At the ML-r2SCAN+rVV10 level, R-3 Ba2BiSbO6(01-12) on P42/mnm SnO2(101), fit 4 (remark: this method failed a lab check) shows a separation work of 1.4 J m-2.
At the ML-r2SCAN+rVV10 level, B2 YAg(111) grown on hexagonal LaCu₂(0001) (remark: this method failed a lab check) shows a separation work of 2.8 J m-2.
At the ML-r2SCAN+rVV10 level, cubic Pd₁₃Te₃(110) grown on rhombohedral ZnTiO₃(0001) (remark: this method failed a lab check) shows a separation work of 1.2 J m-2.
According to ML-r2SCAN+rVV10, orthorhombic Hf₃AlN(001) grown on monoclinic ZnV₂O₆(101̄) (remark: this method failed a lab check) has a separation work of 3.2 J m-2.
According to ML-r2SCAN+rVV10, rhombohedral Sb₂TeSe₂(0001) grown on tetragonal Ca₄As₂O(001) (remark: this method failed a lab check) has a separation work of 0.5 J m-2.
According to ML-r2SCAN+rVV10, cubic ErSb(100) grown on orthorhombic TaVO₅(100) (remark: this method failed a lab check) has a separation work of 0.7 J m-2.
At the ML-r2SCAN+rVV10 level, P4/nmm LaOF(101) on Pnma BaCO3(101), fit 2 (remark: this method failed a lab check) shows a separation work of 0.7 J m-2.
According to ML-r2SCAN+rVV10, anti-ThCr2Si2-type Gd₂BiO₂(101) grown on cubic GaAs(110), coincidence cell 3 (remark: this method failed a lab check) has a separation work of 0.8 J m-2.
At the ML-r2SCAN+rVV10 level, cubic BaS(100) grown on trigonal La₂O₃(0001) (remark: this method failed a lab check) shows a separation work of 0.6 J m-2.
At the ML-r2SCAN+rVV10 level, hexagonal MoS₂(0001) grown on tetragonal TaO₂(100) (remark: this method failed a lab check) shows a separation work of 0.3 J m-2.
According to ML-r2SCAN+rVV10, rock-salt NaI(100) grown on kesterite Cu₂ZnSnS₄(100), coincidence cell 2 (remark: this method failed a lab check) has a separation work of 0.2 J m-2.
According to ML-r2SCAN+rVV10, P4/mmm MnIr(101) on I-42d CuGaS2(110), fit 2 (remark: this method failed a lab check) has a separation work of 2.0 J m-2.
According to ML-r2SCAN+rVV10, bcc Nb(110) grown on cubic CoO(100) (remark: this method failed a lab check) has a separation work of 3.0 J m-2.
At the ML-r2SCAN+rVV10 level, hexagonal La(0001) grown on hexagonal MoSe₂(0001) (remark: this method failed a lab check) shows a separation work of 1.3 J m-2.
According to ML-r2SCAN+rVV10, cubic V₃Sb(100) grown on half-Heusler YNiSb(110) (remark: this method failed a lab check) has a separation work of 2.7 J m-2.
At the ML-r2SCAN+rVV10 level, hexagonal LiO(101̄2) grown on SnSe(100) [Pnma] (remark: this method failed a lab check) shows a separation work of 0.7 J m-2.
According to ML-r2SCAN+rVV10, tetragonal Sn(110) grown on cubic CdS(110) (remark: this method failed a lab check) has a separation work of 0.7 J m-2.
According to ML-r2SCAN+rVV10, cubic LuS(100) grown on cubic PbSe(100) (remark: this method failed a lab check) has a separation work of 1.0 J m-2.
According to ML-r2SCAN+rVV10, Im-3m W(110) on Cmcm ZrSi2(021), fit 4 (remark: this method failed a lab check) has a separation work of 4.2 J m-2.
At the ML-r2SCAN+rVV10 level, hexagonal Ti₃Se₄(112̄0) grown on rock-salt MgO(100) (remark: this method failed a lab check) shows a separation work of 0.4 J m-2.
At the ML-r2SCAN+rVV10 level, Pm-3m ZrIr3(110) on Pmn21 Ag3AsS4(110) (remark: this method failed a lab check) shows a separation work of 3.0 J m-2.
At the ML-r2SCAN+rVV10 level, R-3m BaNiF6(11-20) on Fd-3m Si(111) (remark: this method failed a lab check) shows a separation work of 2.9 J m-2.
At the ML-r2SCAN+rVV10 level, B2 TiTc(100) grown on tetragonal PbTiO₃(100) (remark: this method failed a lab check) shows a separation work of 3.4 J m-2.
At the ML-r2SCAN+rVV10 level, orthorhombic PdSi(101) grown on cubic C(111) (remark: this method failed a lab check) shows a separation work of 4.3 J m-2.
According to ML-r2SCAN+rVV10, I4/mmm Mn2Au(001) on I4/mmm Ba2ZnN2(001) (remark: this method failed a lab check) has a separation work of 1.4 J m-2.
At the ML-r2SCAN+rVV10 level, cubic ZrRu(100) grown on cubic CdSe(110) (remark: this method failed a lab check) shows a separation work of 2.3 J m-2.
According to ML-r2SCAN+rVV10, I4/mmm In(101) on Pm-3m FeIr(111) (remark: this method failed a lab check) has a separation work of 3.3 J m-2.
At the ML-r2SCAN+rVV10 level, orthorhombic PdP₂O₆(010) grown on cubic Ge(110), coincidence cell 2 (remark: this method failed a lab check) shows a separation work of 1.0 J m-2.
According to ML-r2SCAN+rVV10, cubic BaS(100) grown on cubic MgTe₂(110) (remark: this method failed a lab check) has a separation work of 0.5 J m-2.
At the ML-r2SCAN+rVV10 level, Fd-3m MgAl2O4(100) on Pnma YInS3(100) (remark: this method failed a lab check) shows a separation work of 2.0 J m-2.
At the ML-r2SCAN+rVV10 level, cubic Cu₃Au(111) grown on β-BaB₂O₄(112̄0) (remark: this method failed a lab check) shows a separation work of 0.7 J m-2.
According to ML-r2SCAN+rVV10, fcc Al(111) grown on cubic AlP(110) (remark: this method failed a lab check) has a separation work of 1.0 J m-2.